Surrogate-model predictions

Compound	Method	Remark	Work of separation [J/m²]
Fm-3m Co2FeSi(111) on Cmcm Pd3Te2(110)	estimated r2SCAN+rVV10	-	3.28
AgInO2(11-20) [R-3m] covered by PbTi3O7(001) [P21/m]	estimated r2SCAN+rVV10	-	1.05
Mg3Nb6O11(0001) [P-3m1] covered by AcH2(110) [Fm-3m]	estimated r2SCAN+rVV10	this method failed a lab check: work of separation	1.76
Cr(110)/Si-terminated Ti3SiC2(0001) (312 MAX type)	estimated r2SCAN+rVV10	this method has passed no lab check, and failed one on pairs that react	4.47